According to ML-HSE06 + spin-orbit coupling, the Al0.3125Ga0.6875As–GaAs0.9375P0.0625 heterointerface, (001) orientation, at the in-plane lattice constant of GaAs (remark: this method failed a lab check) has a conduction band offset Ec(GaAs0.9375P0.0625) − Ec(Al0.3125Ga0.6875As) of -0.21 eV.
At the ML-HSE06 + spin-orbit coupling level, the Al0.25Ga0.75As0.4375P0.5625–GaAs0.375P0.625 heterointerface, (001) orientation, at the in-plane lattice constant of GaAs0.1875P0.8125 (remark: this method failed a lab check) shows a conduction band offset Ec(GaAs0.375P0.625) − Ec(Al0.25Ga0.75As0.4375P0.5625) of 0.14 eV.
According to ML-HSE06 + spin-orbit coupling, the Al0.0625Ga0.9375As0.5625Sb0.4375–In0.9375Al0.0625As heterointerface, (001) orientation, at the in-plane lattice constant of In0.5Al0.5As (remark: this method failed a lab check) has a conduction band offset Ec(In0.9375Al0.0625As) − Ec(Al0.0625Ga0.9375As0.5625Sb0.4375) of -0.56 eV.
According to ML-HSE06 + spin-orbit coupling, Al0.4375Ga0.5625As0.3125P0.6875/GaAs0.5625P0.4375 on GaAs(001) (remark: this method failed a lab check) has a conduction band offset Ec(GaAs0.5625P0.4375) − Ec(Al0.4375Ga0.5625As0.3125P0.6875) of 0.20 eV.
At the ML-HSE06 + spin-orbit coupling level, the Cd0.9375Mg0.0625S–InP heterointerface, (001) orientation, at the in-plane lattice constant of InP (remark: this method failed a lab check) shows a conduction band offset Ec(InP) − Ec(Cd0.9375Mg0.0625S) of 0.13 eV.
According to ML-HSE06 + spin-orbit coupling, the Ge–Si0.5Ge0.5 heterointerface, (110) orientation, at the in-plane lattice constant of Si0.5Ge0.5 (remark: this method failed a lab check) has a conduction band offset Ec(Si0.5Ge0.5) − Ec(Ge) of -0.09 eV.
At the ML-HSE06 + spin-orbit coupling level, GaSb/In0.0625Al0.9375Sb on GaAs0.125Sb0.875(001) (remark: this method failed a lab check) shows a conduction band offset Ec(In0.0625Al0.9375Sb) − Ec(GaSb) of 0.27 eV.
According to ML-HSE06 + spin-orbit coupling, the Al0.1875Ga0.8125N–In0.1875Ga0.8125N heterointerface, (0001) orientation, at the in-plane lattice constant of In0.1875Al0.8125N (remark: this method failed a lab check) has a conduction band offset Ec(In0.1875Ga0.8125N) − Ec(Al0.1875Ga0.8125N) of -0.72 eV.
At the ML-HSE06 + spin-orbit coupling level, the In0.25Ga0.75P0.3125Sb0.6875–Hg0.3125Mg0.6875S0.625Te0.375 heterointerface, (001) orientation, at the in-plane lattice constant of InP (remark: this method failed a lab check) shows a conduction band offset Ec(Hg0.3125Mg0.6875S0.625Te0.375) − Ec(In0.25Ga0.75P0.3125Sb0.6875) of -0.21 eV.
According to ML-HSE06 + spin-orbit coupling, the Al0.625Ga0.375P–MgS0.875Te0.125 heterointerface, (110) orientation, at the in-plane lattice constant of GaAs0.875P0.125 (remark: this method failed a lab check) has a conduction band offset Ec(MgS0.875Te0.125) − Ec(Al0.625Ga0.375P) of 0.32 eV.
At the ML-HSE06 + spin-orbit coupling level, Hg0.5625Mg0.4375S/Hg0.3125Zn0.6875S0.6875Se0.3125 on GaAs(001) (remark: this method failed a lab check) shows a conduction band offset Ec(Hg0.3125Zn0.6875S0.6875Se0.3125) − Ec(Hg0.5625Mg0.4375S) of 0.32 eV.
According to ML-HSE06 + spin-orbit coupling, the In0.125Ga0.875P–GaAs0.75P0.25 heterointerface, (001) orientation, at the in-plane lattice constant of GaP (remark: this method failed a lab check) has a conduction band offset Ec(GaAs0.75P0.25) − Ec(In0.125Ga0.875P) of 0.01 eV.
At the ML-HSE06 + spin-orbit coupling level, the GaSb–In0.25Al0.75Sb heterointerface, (001) orientation, at the in-plane lattice constant of InP (remark: this method failed a lab check) shows a conduction band offset Ec(In0.25Al0.75Sb) − Ec(GaSb) of -0.09 eV.
According to ML-HSE06 + spin-orbit coupling, the GaAs–Al0.75Ga0.25As0.9375Sb0.0625 heterointerface, (001) orientation, at the in-plane lattice constant of AlAs (remark: this method failed a lab check) has a conduction band offset Ec(Al0.75Ga0.25As0.9375Sb0.0625) − Ec(GaAs) of 0.23 eV.
According to ML-HSE06 + spin-orbit coupling, In0.8125Ga0.1875As/In0.5625Al0.1875Ga0.25As on In0.875Al0.125As(001) (remark: this method failed a lab check) has a conduction band offset Ec(In0.5625Al0.1875Ga0.25As) − Ec(In0.8125Ga0.1875As) of 0.26 eV.
According to ML-HSE06 + spin-orbit coupling, the Al0.9375Ga0.0625Sb–In0.6875Al0.25Ga0.0625P heterointerface, (001) orientation, at the in-plane lattice constant of In0.75Al0.25As (remark: this method failed a lab check) has a conduction band offset Ec(In0.6875Al0.25Ga0.0625P) − Ec(Al0.9375Ga0.0625Sb) of -0.46 eV.
According to ML-HSE06 + spin-orbit coupling, the GaAs–In0.625Al0.0625Ga0.3125As0.625P0.375 heterointerface, (001) orientation, at the in-plane lattice constant of InP (remark: this method failed a lab check) has a conduction band offset Ec(In0.625Al0.0625Ga0.3125As0.625P0.375) − Ec(GaAs) of -0.05 eV.
At the ML-HSE06 + spin-orbit coupling level, the Al0.875Ga0.125Sb–Al0.3125Ga0.6875Sb heterointerface, (001) orientation, at the in-plane lattice constant of InP (remark: this method failed a lab check) shows a conduction band offset Ec(Al0.3125Ga0.6875Sb) − Ec(Al0.875Ga0.125Sb) of 0.08 eV.
According to ML-HSE06 + spin-orbit coupling, the In0.625Ga0.375As0.5625Sb0.4375–In0.625Al0.375As heterointerface, (001) orientation, at the in-plane lattice constant of InAs0.75Sb0.25 (remark: this method failed a lab check) has a conduction band offset Ec(In0.625Al0.375As) − Ec(In0.625Ga0.375As0.5625Sb0.4375) of 0.20 eV.
According to ML-HSE06 + spin-orbit coupling, the In0.3125Ga0.6875As0.75P0.25–Al0.5Ga0.5As0.6875P0.3125 heterointerface, (001) orientation, at the in-plane lattice constant of InP (remark: this method failed a lab check) has a conduction band offset Ec(Al0.5Ga0.5As0.6875P0.3125) − Ec(In0.3125Ga0.6875As0.75P0.25) of 0.44 eV.
At the ML-HSE06 + spin-orbit coupling level, the AlAs0.6875P0.3125–Al0.375Ga0.625As0.8125P0.1875 heterointerface, (110) orientation, at the in-plane lattice constant of Si0.75Ge0.25 (remark: this method failed a lab check) shows a conduction band offset Ec(Al0.375Ga0.625As0.8125P0.1875) − Ec(AlAs0.6875P0.3125) of 0.33 eV.
At the ML-HSE06 + spin-orbit coupling level, Si/Si0.40625Ge0.59375 on GaAs(110) (remark: this method failed a lab check) shows a conduction band offset Ec(Si0.40625Ge0.59375) − Ec(Si) of 0.36 eV.
According to ML-HSE06 + spin-orbit coupling, the In0.8125Ga0.1875As–Zn0.875Cd0.125S0.125Te0.875 heterointerface, (001) orientation, at the in-plane lattice constant of GaSb (remark: this method failed a lab check) has a conduction band offset Ec(Zn0.875Cd0.125S0.125Te0.875) − Ec(In0.8125Ga0.1875As) of 1.27 eV.
According to ML-HSE06 + spin-orbit coupling, the In0.0625Al0.3125Ga0.625Sb–MgS0.9375Se0.0625 heterointerface, (001) orientation, at the in-plane lattice constant of GaAs (remark: this method failed a lab check) has a conduction band offset Ec(MgS0.9375Se0.0625) − Ec(In0.0625Al0.3125Ga0.625Sb) of 0.32 eV.